Approximate values from a learned model for real and hypothetical materials

amorphous In56Hf31Mg7Si6 oxide by ML-DFT-r2SCAN (remark: a learned potential made the glass) -> low-frequency dielectric constant 16.2